- PtPbS [Pccn, orthorhombic]: ML-DFT-r2SCAN index of refraction 4.5
- Li2Zr6PbO15 [C2/m, monoclinic]: ML-DFT-HSE06 index of refraction 2.0
- NaZnAsS4 [I-4, tetragonal]: ML-DFT-HSE06 index of refraction 2.1
- MgCd3O6 [P32]: ML-DFT-HSE06 index of refraction 2.0
- GaAs2 [Pnnm]: ML-HSE06, of the electrons alone, at long wavelengths index of refraction 3.5
- ZrMgPN [P3m1, trigonal]: ML-r²SCANh, of the electrons alone, at long wavelengths index of refraction 3.0
- Sr3La4O9 [R3]: ML-HSE06, of the electrons alone, at long wavelengths index of refraction 1.9
- AgScS2 [R-3m, rhombohedral]: ML-DFT-HSE06 index of refraction 2.5